Formula, Functional, Schottky barrier Φn [eV]
fluorite-type CaF2(111)–Ru(0001) interface, ML-r²SCAN+rVV10 with HSE06 band edges, 3.8
Ag(111) on LaOBr(001) (matlockite structure), ML-r²SCAN+rVV10 with HSE06 band edges, 1.4
B-type pentoxide-type Nb2O5(111)–Zn(0001) interface, ML-r²SCAN+rVV10 with HSE06 band edges, 0.5
scheelite-type LiYF4(112)–Ru(0001) interface, ML-r²SCAN+rVV10 with HSE06 band edges, 4.2
orthorhombic perovskite-type CaSnO3(001)–Bi(0001) interface, ML-r²SCAN+rVV10 with HSE06 band edges, 0.8
fluorite-type PbF2(110)–Sn(100) interface, ML-r²SCAN+rVV10 with HSE06 band edges, 2.2
rhombohedral perovskite-type LaAlO3(11−20)–Ca(001) interface, ML-r²SCAN+rVV10 with HSE06 band edges, 0.7
calcite-type MgCO3(10−14)–Ti(0001) interface, ML-r²SCAN+rVV10 with HSE06 band edges, 2.1
Ru(0001) on BN(0001) (layered boron nitride structure), ML-r²SCAN+rVV10 with HSE06 band edges, 2.9
CuPd(110) on SnO(001) (litharge structure), ML-r²SCAN+rVV10 with HSE06 band edges, -0.2
antifluorite-type Li2O(111)–Ag(111) interface, ML-r²SCAN+rVV10 with HSE06 band edges, 5.1
BN(110) (zinc blende type)–CuAu(101) interface, ML-r²SCAN+rVV10 with HSE06 band edges, 2.7
bixbyite-type Sc2O3(110)–CuPd(110) interface, ML-r²SCAN+rVV10 with HSE06 band edges, 2.7
wurtzite-type AlN(10−10)–TiAl(101) interface, ML-r²SCAN+rVV10 with HSE06 band edges, 2.7
fluorite-type CdF2(111)–Sn(100) interface, ML-r²SCAN+rVV10 with HSE06 band edges, 0.3
scheelite-type LiYF4(112)–Pt(001) interface, ML-r²SCAN+rVV10 with HSE06 band edges, 5.1